## SrTi₂SiBi₁₂O₂₆ (P1̄, #2)
ML-r2SCAN results
hole effective mass mp*: 5.0 m₀

## Cu₃Na₂FrP₂ (R3̄m, #166)
ML-HSE06 with spin-orbit coupling where it matters, averaged at 300 K, over all directions results
average effective mass of holes with the HSE06 hybrid functional: 0.47 m₀

## Sn₂Be₂As₃P (C2, #5)
ML-r2SCAN+rVV10 results
hole effective mass mp*: 0.324 m₀

## BaSbSe₂F (P4/nmm, #129)
ML-r2SCAN+rVV10 results
hole effective mass mp*: 0.155 m₀

## Ca3ZrF10 (Cmcm)
ML-r2SCAN results
hole effective mass mp*: 8.0 m₀

## C₆H₄MoN₆O₈Nd₂ (I4̄2m, #121)
ML-r2SCAN+rVV10 results
hole effective mass mp*: 10.8 m₀

## C₁₄H₂₄NaN₂O₁₀S₄ (P1̄, #2)
ML-r2SCAN+rVV10 results
hole effective mass mp*: 13.1 m₀

## Cs2GaAlTe4 (I-4)
ML-r2SCAN+rVV10 results
hole effective mass mp*: 0.82 m₀